Predictions of a model fitted to DFT for materials that may not exist

(022̄1)-oriented YBi₂SbO₆ surface (R3m, no. 160) by ML-r²SCAN+U -> ionization potential (IP) 5.0 eV